Estimated by a model fitted to DFT

Q: What does ML-predicted hybrid DFT (HSE06) give for the (Si_Hf + Ag_Hf) complex in monoclinic hafnia (remark: shallow levels aren't counted)?
A: The transition level ε(-2/-1) measured from the VBM is 1.79 eV.